Machine-learning estimates, not calculations

According to estimated r2SCAN+rVV10, the HgCdTe2(100) [zincblende (110)]/Er2O2Se(01-11) interface has a work of separation of 0.34 J/m². According to estimated r2SCAN+rVV10, P21/m Nb2Se3(10-1) on P63/mmc Ru(0001) has a work of separation of 1.85 J/m². According to estimated r2SCAN+rVV10, the CoSi(110) (FeSi type)/Rh(111) interface (remark: this method has passed no lab check, and failed one on pairs that react) has a work of separation of 4.18 J/m². According to estimated r2SCAN+rVV10, the ScAuSn(110)/K2O(110) interface has a work of separation of 2.09 J/m². At the estimated r2SCAN+rVV10 level, the Hf(0001)/HfMo2(100) interface shows a work of separation of 4.37 J/m². At the estimated r2SCAN+rVV10 level, the LaCd(110)/Ir2Si(010) interface shows a work of separation of 3.35 J/m². At the estimated r2SCAN+rVV10 level, the C-terminated Ti3AlC(001) (antiperovskite type)/Pb(111) interface (remark: this method has passed no lab check, and failed one on pairs that react) shows a work of separation of 1.65 J/m². At the estimated r2SCAN+rVV10 level, the Hf(0001)/ZrMo2(100) interface shows a work of separation of 4.21 J/m². At the estimated r2SCAN+rVV10 level, F-43m AlP(111)B on P-3m1 BaMg2As2(0001) shows a work of separation of 0.7 J/m². According to estimated r2SCAN+rVV10, Im-3m Fe(111) on R-3m CsICl2(10-11) (remark: this method failed a lab check: work of separation) has a work of separation of 1.65 J/m². At the estimated r2SCAN+rVV10 level, the TaSb2(20-1)/Ca2Ta2O7(100) interface (remark: this method failed a lab check: work of separation) shows a work of separation of 0.82 J/m². According to estimated r2SCAN+rVV10, P-3m1 Sc2C(0001) on Pm-3m TaIr3(111) has a work of separation of 4.51 J/m². At the estimated r2SCAN+rVV10 level, the RuAl(100)/Er(0001) interface shows a work of separation of 4.94 J/m². At the estimated r2SCAN+rVV10 level, the AgTaF6(001)/RbErS2(0001) interface shows a work of separation of 0.64 J/m². At the estimated r2SCAN+rVV10 level, the Sc2C(01-11)/Th(100) interface shows a work of separation of 1.97 J/m². According to estimated r2SCAN+rVV10, the ScSb(100)/YRh2(100) interface has a work of separation of 2.19 J/m².